At the ML-r2SCAN+rVV10 level, Ge12H8Cl4P2 [C2/c, No. 15] shows an estimated Eg of 1.57 eV.
According to ML-r2SCAN and r2SCAN+rVV10, K4SiSe4S8 [R-3m] has a low-frequency dielectric constant of 7.3.
According to ML-r2SCAN meta-GGA, Sc2Nb3Zn [Cm, No. 8] has an estimated Eg of 0.00 eV.
According to ML-r2SCAN+rVV10, amorphous Ni69Nb31 oxide (remark: a learned potential made the glass) has a Young's modulus of 97 GPa.
At the ML-HSE06 with spin-orbit coupling where it matters, averaged at 300 K, over all directions level, Mg2Al4PoS7 [C2, No. 5] (carriers: holes) shows a ⟨mh*⟩ (HSE06) of 1.96 m₀.
At the ML-r2SCAN meta-GGA level, SrTh2Nb2Ge6 [R3m, No. 160] shows a shear modulus G of 50 GPa.
According to ML-r2SCAN+rVV10, 4H SiC(10-10) with a tetragonal TaO2(101) overlayer (remark: this method failed a lab check) has an interfacial work of separation of 2.62 J m⁻².
At the ML-r2SCAN with HSE06's shift level, amorphous Si–Zr–Mg–O–N (23.3 at.% Si, 7.8 at.% Zr, 4.2 at.% Mg, 61.5 at.% O and 3.2 at.% N) (remark: a learned potential made the glass; this method failed a lab check) shows an estimated Tauc optical gap of 5.30 eV.
According to ML-r2SCAN meta-GGA, the Hf8Rh2N5(01-14) surface [P-3m1, No. 164] has a surface energy per unit area of 1.80 J m⁻².
At the ML-r2SCAN meta-GGA level, Ti7Zr6N13 [R-3, No. 148] shows a bulk modulus K of 268 GPa.
At the ML model of the study of adsorption in HSE06 (starting from r2SCAN's structures) level, the RhCuBe2(311) surface [Fm-3m, No. 225] shows a ΔE_ads(CH3) at the HSE06 level of 0.33 eV.
According to ML-RPBE, the (311) surface of HfCoB [Pmma] has a DFT (RPBE) adsorption energy for H* of -0.94 eV.
At the ML-r2SCAN meta-GGA level, the (10-10) surface of Ca3Ga3Ge2SbO14 [P321] shows a valence band maximum below the vacuum level of 6.89 eV.
According to ML-r2SCAN with HSE06 band edges, a lutetium interstitial (Lu_i) in LuScO3 [Ibca, No. 73] (under the most favorable growth conditions for the defect) (remark: further charges may be stable) has a formation energy (EF = Eg/2) of 0.06 eV.
According to ML-HSE06 hybrid DFT, Ba2LaMoO6 [C2/m, No. 12] has an electronic dielectric constant of 4.58.
At the ML-r2SCAN with hybrid band edges level, a HfPbO4/Si gate stack (remark: a learned potential made the glass; this method failed a lab check) shows a conduction band offset (CBO, barrier for electrons) of 0.60 eV.
According to ML-r2SCAN and r2SCAN+rVV10, Cs3CaH5 [Immm, No. 71] has a low-frequency dielectric constant of 8.3.
According to ML-HSE06 hybrid DFT, amorphous Si20Sb3Se77 (remark: a learned potential made the glass) has an estimated band gap excluding tail states of 2.49 eV.
At the ML-r2SCAN+rVV10 with HSE06 band edges level, the cubic ScNiSb(110)/cubic PbTiO3(110) interface shows a valence band offset (ScNiSb relative to PbTiO3) of 2.59 eV.
At the ML-r2SCAN+rVV10 level, tetragonal YSi2(001) with a cubic BaTe(100) overlayer (remark: this method failed a lab check) shows an interfacial work of separation of 0.58 J m⁻².
At the ML-r2SCAN meta-GGA level, Ga2Nb4O13 [C2/m, No. 12] shows an electronic dielectric constant of 4.61.
At the ML-r2SCAN meta-GGA level, crystalline PdPtN2 on a ZrO2 substrate (remark: a learned potential made the glass; this method failed a lab check) shows an effective workfunction Φ_eff of 4.53 eV.
At the ML model of a dielectric-dependent hybrid with spin–orbit coupling level, the interface of BaTiO3 with PbHfO3, (001) orientation, at the in-plane lattice constant of CaZrO3 (remark: this method failed a lab check) shows a conduction band offset (PbHfO3 relative to BaTiO3) of 0.42 eV.
According to ML-r2SCAN meta-GGA, NbAl3CrGa15W2 [F-43m, No. 216] has a bulk modulus K of 114 GPa.